Approximate values: calculated results with some random noise added.

The predicted metastable (0/+1) charge transition level below the CBM for a Na–vacancy defect pair (Na_Zn–V_S) in zinc-blende SZn (F-43m), using approximate hybrid DFT (HSE06), is 1.3 eV.
In this work, the metastable (+6/+7) charge transition level below the CBM for a F–N defect pair (F_O–N_O) in anatase (O2Ti) (remark: F_O–N_O(+6) has rearranged away from the named sites; F_O–N_O(+6) may not be converged) at the approximate hybrid DFT (HSE06) level is about 2.72 eV.
For the metastable (+1/+2) charge transition level below the CBM for a Sb–vacancy defect pair (Sb_Sn–V_O) in cassiterite (O2Sn), the approximate hybrid DFT (HSE06) value is 1.49 eV.
Approximate hybrid DFT (HSE06) | a Mg–N defect pair (Mg_In–N_O) in bixbyite In2O3 (remark: the host may rearrange around Mg_In–N_O(+4)) | metastable (+3/+4) charge transition level below the CBM | about 1.49 eV
As for a P–vacancy defect pair (P_Si–V_N) in beta-N4Si3 (remark: P_Si–v_N can rearrange into a lower defect), the metastable (+1/+2) charge transition level below the CBM with approximate hybrid DFT (HSE06) comes out at 4.10 eV.
Within approximate hybrid DFT (HSE06), the metastable (0/+1) charge transition level below the CBM for an O–Si defect pair (O_C–Si_C) in 4H-CSi (P63mc) comes to about 1.71 eV.
Using approximate hybrid DFT (HSE06), we find that the metastable (+1/+2) charge transition level below the CBM for a Se–vacancy defect pair (Se_P–V_P) in ZB InP is about 0.5 eV.
What does approximate hybrid DFT (HSE06) give for the metastable (−1/0) charge transition level below the CBM of a Ga–K defect pair (Ga_Si–K_i) in α-quartz O2Si (P3221)? -0.05 eV.
The short answer is that the approximate hybrid DFT (HSE06) metastable (0/+1) charge transition level below the CBM for F on O's site next to interstitial H in cubic Y2O3 (Ia-3) is about 4.20 eV.
With exchange and correlation described by approximate hybrid DFT (HSE06), the metastable (+2/+3) charge transition level below the CBM for a Na–S defect pair (Na_Zn–S_O) in wurtzite OZn is about 0.93 eV.
Turning to an In–vacancy defect pair (In_Hf–V_O) in m-HfO2, the approximate hybrid DFT (HSE06) metastable (0/+1) charge transition level below the CBM amounts to 2.31 eV.
The approximate hybrid DFT (HSE06) prediction for the metastable (−1/0) charge transition level below the CBM of a Ti–vacancy defect pair (Ti_Ga–V_Ga) in β-Ga2O3 is about 2.55 eV.
In this work, the metastable (+2/+3) charge transition level below the CBM for a C–Zn defect pair (C_O–Zn_Ga) in β-Ga2O3 (C2/m) at the approximate hybrid DFT (HSE06) level is 0.70 eV.
The approximate hybrid DFT (HSE06) functional places the metastable (0/+1) charge transition level below the CBM for an As–As defect pair (As_Ga–As_Ga) in ZB AsGa (remark: the host may rearrange around As_Ga–As_Ga(0)) at 0.72 eV.
